ML-r2SCAN+rVV10 with HSE06 band edges predicts that TiN(001) on ZrO2(111) (baddeleyite structure) has an n-type barrier height of 0.75 eV.

ML-r2SCAN+rVV10 with HSE06 band edges gives the Ni(111)–rock salt-structured SrO(001) interface an n-type barrier height of 2.36 eV.

ML-r2SCAN+rVV10 with HSE06 band edges predicts that the Tl(0001)–antifluorite-structured Na2O(110) interface has an n-type barrier height of 0.80 eV.

ML-r2SCAN+rVV10 with HSE06 band edges predicts that the Ni(111)–β-NaFeO2-structured LiGaO2(010) interface has an n-type barrier height of 1.68 eV.

ML-r2SCAN+rVV10 with HSE06 band edges gives the CuZn(110)–rock salt-structured KBr(110) interface an n-type barrier height of 2.64 eV.

ML-r2SCAN+rVV10 with HSE06 band edges gives the Ti(0001)–Sr-terminated orthorhombic perovskite-structured SrHfO3(101) interface an n-type barrier height of 1.23 eV.

ML-r2SCAN+rVV10 with HSE06 band edges predicts that the CuZn(110)–SiC(10−10) (4H type) interface has an n-type barrier height of 1.78 eV.

ML-r2SCAN+rVV10 with HSE06 band edges gives the Al(001)–berlinite-structured AlPO4(10−12) interface an n-type barrier height of 2.32 eV.

ML-r2SCAN+rVV10 with HSE06 band edges gives Ir(111) on AlF3(11−20) (rhombohedral trifluoride structure) an n-type barrier height of 2.34 eV.

ML-r2SCAN+rVV10 with HSE06 band edges gives Pt(001) on BiOCl(001) (matlockite structure) an n-type barrier height of 0.32 eV.

ML-r2SCAN+rVV10 with HSE06 band edges gives the CuPd(110)–GeO2(100) (rutile type) interface an n-type barrier height of -0.14 eV.

ML-r2SCAN+rVV10 with HSE06 band edges predicts that V(110) on CaTiO3(001) (orthorhombic perovskite structure) has an n-type barrier height of -0.03 eV.